Surrogate-model predictions

zinc blende AlAs [#216], (C_Al–Ga_Al) defect complex by ML-estimated HSE06 (remark: shallow levels aren't counted) -> (−/0) defect level below the bottom of the conduction band 0.45 eV
CuAu-I ordered In0.5Ga0.5As, (Al_In–O_i) defect complex, chemically ordered alloy by ML-estimated HSE06 -> binding energy Eb (positive means attraction) for Al_In^0 + O_i^0 ⇌ (Al_In–O_i)^0 0.43 eV